# A fitted model's guesses for materials that may not exist (not simulated directly)

We ran ML-r²SCAN+rVV10 on Fm-3m KH(110) on Pnma Pd3B(110) (remark: this method failed a lab check) and found that its work of separation is 1.7 J/m².